# Estimates from a network trained on simulations for materials that may not exist

Calculations on Rb3Ga2AlTe6 (P-1) with ML-HSE06 yield a predicted VBM–CBM gap of 2.28 eV.